# Approximate values from a learned model for materials that may not exist (not simulated directly)

With ML-r²SCAN+U, we obtain for the lithium cobalt chromium oxide Li3Co2CrO6 in P-3m1, trigonal a CBM effective mass of 3.0 mₑ.
With an ML model of a learned potential, we obtain for non-crystalline La29Si11.8O43.2N16 a ρ of 5.47 g/cm^3.
With ML-r²SCAN+U, we obtain for the radium chromium molybdenum oxide Ra3Cr2MoO9 in C2/m, monoclinic (remark: without LO-TO splitting) an ω_max(Γ) of 754 cm^-1.
With ML-r²SCAN+rVV10, we obtain for intermetallic Cs2LiLuBi2 in Ibam, orthorhombic an effective mass (holes) of 0.72 mₑ.
With ML-DFT-r2SCAN, we obtain for the palladium vanadium oxide PdVO4 in I4_1md, tetragonal (remark: without LO-TO splitting) an ω_max(Γ) of 745 cm^-1.
Calculations on the R-3c Cr2O3(01-12)/F-43m InP(111)B interface with ML-r²SCAN+rVV10 with HSE06 band edges yield a valence-band edge of Cr2O3 above that of InP of -1.72 eV.
Calculations on the amorphous SiO2/largely disordered LuZn interface with ML-DFT-r2SCAN (remark: a learned potential made the glass; this method failed a lab check) yield an EWF of 3.36 eV.
Calculations on intermetallic Na3KZn2Sn2 in Pm, monoclinic with ML-DFT-HSE06 yield an estimated bandgap energy of 0.14 eV.
With ML-r²SCAN with HSE06's shift, we obtain for amorphous Ta58Si24Al18 oxide (remark: a learned potential made the glass; this method failed a lab check) an estimated Tauc bandgap E_g of 4.91 eV.
Calculations on MoO(P2O7) in C2/m, monoclinic with ML-DFT-HSE06 yield an ε_∞ of 3.49.
With ML-r²SCAN+rVV10 with HSE06 band edges, we obtain for N incorporated on the Se sublattice (N_{Se}) in molybdenum sulfide selenide in P6_3mc, hexagonal (remark: further charges may be stable) an ε(0/−1) − E_v of 0.21 eV.
Calculations on Fm-3m YB12(110) on top of Fd-3m La2Hf2O7(110) with ML-r²SCAN+rVV10 with HSE06 band edges (remark: this method failed a lab check) yield a φ_Bn of 1.96 eV.